# Output of a DFT surrogate (not simulated directly)

When a neutral nitrogen monovacancy (V<sub>N</sub>) in MgZrN<sub>2</sub> (I4<sub>1</sub>/amd) (N-rich) is calculated with ML-DFT-PBEsol, the defect formation energy is 3.0 eV.
When a neutral cobalt monovacancy (V<sub>Co</sub>) in CoSi<sub>2</sub>P<sub>3</sub> (Imm2) (Co-rich) is calculated with ML-DFT-r2SCAN, the defect formation energy is 2.3 eV.
When a neutral oxygen monovacancy (V<sub>O</sub>) in Sr<sub>3</sub>Rh<sub>2</sub>O<sub>7</sub> (I4/mmm) (O-rich) is calculated with ML-DFT-r2SCAN, the defect formation energy is 2.2 eV.
When a neutral zinc monovacancy (V<sub>Zn</sub>) in Zn<sub>2</sub>As (P-3) (Zn-rich) is calculated with ML-DFT-r2SCAN, the defect formation energy is -0.1 eV.
We ran ML-r²SCAN+rVV10 on a neutral oxygen monovacancy (V<sub>O</sub>) in Ge<sub>8</sub>H<sub>12</sub>O<sub>4</sub> (P-1) (O-rich) and found that its defect formation energy is 3.6 eV.
When a neutral gallium monovacancy (V<sub>Ga</sub>) in GaRh<sub>2</sub>F<sub>9</sub> (P1) (Ga-rich) is calculated with ML-DFT-r2SCAN, the defect formation energy is 8.4 eV.
We ran ML-DFT-r2SCAN on a neutral magnesium monovacancy (V<sub>Mg</sub>) in KMgNbO<sub>4</sub> (Pnma) (Mg-rich) and found that its defect formation energy is 9.6 eV.
We ran ML-DFT-r2SCAN on a neutral oxygen monovacancy (V<sub>O</sub>) in Mn<sub>3</sub>Te<sub>7</sub>O<sub>20</sub> (Cmmm) (O-rich) and found that its defect formation energy is 1.9 eV.
We ran ML-DFT-r2SCAN on a neutral cadmium monovacancy (V<sub>Cd</sub>) in Sr<sub>2</sub>Au<sub>3</sub>Cd<sub>5</sub> (Cmc2<sub>1</sub>) (Cd-rich) and found that its defect formation energy is 0.8 eV.
When a neutral lanthanum monovacancy (V<sub>La</sub>) in MoLa<sub>2</sub> (P6<sub>3</sub>/mmc) (La-rich) is calculated with ML-DFT-r2SCAN, the defect formation energy is 1.9 eV.
We ran ML-r²SCAN+rVV10 on a neutral vanadium monovacancy (v<sub>V</sub>) in Na<sub>3</sub>NpV<sub>2</sub>S<sub>6</sub> (C2/m) (V-rich) and found that its defect formation energy is 3.4 eV.
We ran ML-DFT-r2SCAN on a neutral nickel monovacancy (V<sub>Ni</sub>) in NiAl<sub>3</sub>SiN<sub>5</sub> (R3m) (Ni-rich) and found that its defect formation energy is 1.5 eV.
We ran ML-DFT-r2SCAN on a neutral O vacancy in TiO2 (Fd-3m) (O-rich) and found that its defect formation energy is 5.5 eV.
We ran ML-DFT-r2SCAN on a neutral oxygen monovacancy (V<sub>O</sub>) in 6H-perovskite Ba<sub>3</sub>BiRu<sub>2</sub>O<sub>9</sub> (O-rich) and found that its defect formation energy is 3.1 eV.
We ran ML-DFT-r2SCAN on a neutral chromium monovacancy (V<sub>Cr</sub>) in ScCrTe<sub>2</sub> (P-3m1) (Cr-rich) and found that its defect formation energy is -0.2 eV.
We ran ML-DFT-r2SCAN on a neutral terbium monovacancy (V<sub>Tb</sub>) in Ca<sub>3</sub>Tb<sub>3</sub>AgH<sub>2</sub>Pb<sub>3</sub> (I4/mmm) (Tb-rich) and found that its defect formation energy is 2.2 eV.
We ran ML-DFT-r2SCAN on a neutral V vacancy in V3Sb (Pm-3n) (V-rich) and found that its defect formation energy is 2.1 eV.
When a neutral calcium monovacancy (V<sub>Ca</sub>) in dicalcium silicate (C2/c) (Ca-rich) is calculated with ML-DFT-r2SCAN, the defect formation energy is 9.7 eV.
We ran ML-DFT-r2SCAN on a neutral lithium monovacancy (V<sub>Li</sub>) in LiPbP<sub>3</sub>O<sub>9</sub> (P-1) (Li-rich) and found that its defect formation energy is 6.0 eV.
When a neutral manganese monovacancy (V<sub>Mn</sub>) in Mn<sub>4</sub>Zn<sub>4</sub>Ga (C222) (Mn-rich) is calculated with ML-DFT-r2SCAN, the defect formation energy is 0.8 eV.
We ran ML-r²SCAN+rVV10 on a neutral tellurium monovacancy (V<sub>Te</sub>) in Sc<sub>5</sub>ZrTe<sub>4</sub> (I4/m) (Te-rich) and found that its defect formation energy is 3.9 eV.
We ran ML-r²SCAN+rVV10 on a neutral S vacancy in SrHfS3 (R-3) (S-rich) and found that its defect formation energy is 4.8 eV.
We ran ML-DFT-r2SCAN on a neutral silicon monovacancy (V<sub>Si</sub>) in Ga<sub>6</sub>Si<sub>3</sub>TePd<sub>5</sub>Ru<sub>4</sub> (P3) (Si-rich) and found that its defect formation energy is 2.0 eV.
When a neutral tellurium monovacancy (V<sub>Te</sub>) in Y<sub>3</sub>SnTe<sub>2</sub> (C2/c) (Te-rich) is calculated with ML-DFT-r2SCAN, the defect formation energy is 4.3 eV.
When a neutral oxygen monovacancy (V<sub>O</sub>) in Si<sub>5</sub>Nb<sub>6</sub>O<sub>25</sub> (P-1) (O-rich) is calculated with ML-DFT-r2SCAN, the defect formation energy is 4.9 eV.
We ran ML-r²SCAN+rVV10 on a neutral silver monovacancy (V<sub>Ag</sub>) in K<sub>2</sub>Ag<sub>2</sub>SnSe<sub>4</sub> (P2/c) (Ag-rich) and found that its defect formation energy is 0.7 eV.
When a neutral palladium monovacancy (V<sub>Pd</sub>) in PdAl<sub>2</sub> (I4/mcm) (Pd-rich) is calculated with ML-DFT-r2SCAN, the defect formation energy is 2.6 eV.
We ran ML-DFT-r2SCAN on a neutral zinc monovacancy (V<sub>Zn</sub>) in ordered Zn<sub>3</sub>Mo<sub>0.5</sub>W<sub>0.5</sub> (I4/mmm) (Zn-rich) and found that its defect formation energy is 1.1 eV.
We ran ML-DFT-r2SCAN on a neutral tungsten monovacancy (V<sub>W</sub>) in WSi (Pnma) (W-rich) and found that its defect formation energy is 1.7 eV.
We ran ML-DFT-r2SCAN on a neutral niobium monovacancy (V<sub>Nb</sub>) in Nb<sub>2</sub>CGe (P6<sub>3</sub>/mmc) (Nb-rich) and found that its defect formation energy is 3.3 eV.
When a neutral strontium monovacancy (V<sub>Sr</sub>) in SrCu<sub>4</sub>As<sub>2</sub> (R-3m) (Sr-rich) is calculated with ML-DFT-r2SCAN, the defect formation energy is 2.7 eV.
When a neutral oxygen monovacancy (V<sub>O</sub>) in YZnPO (R-3m) (O-rich) is calculated with ML-DFT-r2SCAN, the defect formation energy is 6.5 eV.